Machine-learning estimates, not calculations

Formula  Theory  Remark  Work per unit area to separate the interface into two free surfaces [J m-2]
LaSn3 (100)/YB2 (10-10) interface  ML-estimated r²SCAN+rVV10  -  3.13
BaSe3 (100)/InP (111)A interface  ML-estimated r²SCAN+rVV10  -  1.01
BaMgF4 (010)/ZnGa2Te4 (100) interface  ML-estimated r²SCAN+rVV10  -  0.17
LaGa2 (10-12)/HfB2 (10-11) interface  ML-estimated r²SCAN+rVV10  -  2.33
P6/mmm LaZn5(10-10) on P63/mmc PdTe(10-11)  ML-estimated r²SCAN+rVV10  -  2.37
Fm-3m YH2(110) on Fd-3m HfW2(111)  ML-estimated r²SCAN+rVV10  -  2.45
ScAlN2 (110) [wurtzite (10-10)]/monoclinic HfO2 (10-1) interface  ML-estimated r²SCAN+rVV10  -  2.6
Fm-3m Ir(100) on P-6m2 NbN(10-10)  ML-estimated r²SCAN+rVV10  -  3.4
InGaN2 (100) [wurtzite (11-20)]/SrSnO3 (010) interface  ML-estimated r²SCAN+rVV10  -  3.13
Ni (100)/NiSi (001) interface  ML-estimated r²SCAN+rVV10  -  4.31
Cr5B3 (001)/YbIn (110) interface  ML-estimated r²SCAN+rVV10  -  3.18
TaTe4 (100)/Na3OCl (110) interface  ML-estimated r²SCAN+rVV10  this method failed a lab check: work of separation  0.39
Bi2GeO5 (100)/HfS3 (001) interface  ML-estimated r²SCAN+rVV10  -  0.26
P4/nmm ThOS(001) on F-43m InP(110)  ML-estimated r²SCAN+rVV10  -  0.78
TaC (100)/GdSb (100) interface  ML-estimated r²SCAN+rVV10  -  1.75
BaMg2Sb2 (0001)/KYS2 (0001) interface  ML-estimated r²SCAN+rVV10  -  0.23